Machine-learning estimates, not calculations

crystal & functional & remark & W$_{sep}$ [J/m2] \\
\hline
Fm-3m NdTe(100) on F-43m InAs(100) & surrogate r²SCAN+rVV10 & this method failed a lab check: work of separation & 1.18 \\
R-3c LaAlO3(01-12) on Pnma NdScO3(100) & surrogate r²SCAN+rVV10 & - & 1.63 \\
Pm-3m LaZn(100) on Fm-3m LiI(100) & surrogate r²SCAN+rVV10 & this method failed a lab check: work of separation & 0.59 \\
F$\bar{4}$3m NiMnSb(111)/Fm$\bar{3}$m LaMg$_3$(100) & surrogate r²SCAN+rVV10 & - & 2.33 \\
Pnma SrNbO$_3$(010)/Pm$\bar{3}$m HfIr$_3$(100) & surrogate r²SCAN+rVV10 & - & 3.99 \\
P6$_3$/mmc Co(0001)/Fm$\bar{3}$m Ni(110) & surrogate r²SCAN+rVV10 & - & 3.87 \\
P6/mmm YB$_2$(10$\bar{1}$0)/Fd$\bar{3}$m Ge(100) & surrogate r²SCAN+rVV10 & this method failed a lab check: work of separation & 2.95 \\
P$\bar{3}$m1 SnSe$_2$(0001)/R$\bar{3}$m YOF(01$\bar{1}$2) & surrogate r²SCAN+rVV10 & - & 0.43 \\